Estimated by a model fitted to DFT

surrogate HSE run on β-trisilicon tetranitride, diffusion of interstitial Ag, q = +2 finished: migration barrier = 0.22 eV
surrogate HSE run on cubic boron nitride, Fe_B-Ga_N pair finished: complex binding energy for neutral pair from neutral constituents (energy released on pairing) = 1.85 eV
ML-HSE run on wurtzite aluminium nitride, Mg_Al-N_i pair (remark: shallow levels aren't counted) finished: trap depth Ec − Et (-1/-2) = 2.14 eV
ML-HSE run on monoclinic hafnium(IV) oxide (P21/c), Ag_Hf-F_O pair finished: complex binding energy for neutral pair from neutral constituents (energy released on pairing) = 5.47 eV
ML-estimated r²SCAN run on zinc blende cadmium(II) telluride, diffusion of Cd-site Ca via Cd vacancies, q = -2 finished: migration barrier = 1.28 eV
ML-predicted HSE run on zinc blende Si0.5Ge0.5, Sb_Si-H_i pair, ordered alloy finished: complex binding energy for neutral pair from neutral constituents (energy released on pairing) = 1.46 eV
ML-estimated HSE run on zinc blende carborundum, B_Si-Be_Si pair (remark: shallow levels aren't counted) finished: trap level Et − Ev (-1/-2) = 1.18 eV
surrogate r²SCAN run on In2O3 (Ia-3), N migration by the interstitial mechanism, bixbyite, charge -3 finished: migration barrier = 2.08 eV
ML-HSE run on beta-gallium sesquioxide, S_O-Mn_i pair finished: complex binding energy for neutral pair from neutral constituents (energy released on pairing) = 0.01 eV
estimated HSE run on rhombohedral lanthanum aluminium oxide (R-3c), Mg_Al-P_La pair finished: complex binding energy for Mg_Al⁻¹ + P_La⁺² → (Mg_Al-P_La)⁺¹ (energy released on pairing) = 0.71 eV
estimated HSE run on disilicon dinitride oxide (Si2N2O) (Cmc21), Be_Si-C_O pair finished: complex binding energy for neutral pair from neutral constituents (energy released on pairing) = 2.87 eV
ML-predicted r²SCAN run on diamond-cubic carbon, diffusion of C-site Mo via C vacancies, q = +1 finished: migration barrier = 8.47 eV
ML-predicted HSE run on cubic boron monoarsenide (F-43m), In_B-C_i pair finished: complex binding energy for In_B⁰ + C_i⁺² → (In_B-C_i)⁺² (energy released on pairing) = 0.32 eV
ML-predicted HSE run on cubic Sc2O3 (Ia-3), F on O's site next to Hf on Sc's site finished: complex binding energy for F_O⁺¹ + Hf_Sc⁻¹ → (F_O-Hf_Sc)⁰ (energy released on pairing) = 0.59 eV
estimated HSE run on wurtzite GaN (P63mc), Y on Ga's site next to interstitial Na finished: complex binding energy for Y_Ga⁰ + Na_i⁺¹ → (Y_Ga-Na_i)⁺¹ (energy released on pairing) = 0.12 eV
estimated HSE run on monoclinic zirconium(IV) oxide (P21/c), Cd_Zr-F_O pair finished: complex binding energy for Cd_Zr⁰ + F_O⁺¹ → (Cd_Zr-F_O)⁺¹ (energy released on pairing) = 0.43 eV
ML-estimated HSE run on bixbyite yttrium sesquioxide, Ni_Y-Si_Y pair (remark: shallow levels aren't counted) finished: trap level Et − Ev (-1/-2) = 4.89 eV
ML-predicted HSE run on hexagonal lanthanum sesquioxide, Be_La-Ge_La pair finished: complex binding energy for Be_La⁻¹ + Ge_La⁻¹ → (Be_La-Ge_La)⁻² (energy released on pairing) = 0.4 eV
estimated HSE run on rock salt magnesium monoxide, Hf_Mg-C_i pair finished: complex binding energy for Hf_Mg⁰ + C_i⁻² → (Hf_Mg-C_i)⁻² (energy released on pairing) = 1.71 eV
surrogate HSE run on quartz (silicon(IV) oxide) (P3221), S_O-C_i pair finished: complex binding energy for S_O⁰ + C_i⁺¹ → (S_O-C_i)⁺¹ (energy released on pairing) = 0.82 eV
ML-r²SCAN run on Co (P63/mmc), Cr migration by the vacancy mechanism, hcp, on Co's site, paired with a vacancy of Co finished: migration barrier = 0.76 eV
ML-estimated r²SCAN run on NiSi2 (Fm-3m), H migration by the interstitial mechanism, fluorite-type finished: migration barrier = 0.64 eV
ML-predicted HSE run on indium gallium zinc oxide (InGaZnO4) (P2/m), Fe_Zn-Lu_In pair, ordered alloy finished: complex binding energy for Fe_Zn⁺¹ + Lu_In⁰ → (Fe_Zn-Lu_In)⁺¹ (energy released on pairing) = 0.07 eV
ML-predicted r²SCAN run on TiO2 (I41/amd), Sn migration by the interstitial mechanism, anatase, charge 0 finished: migration barrier = 1.03 eV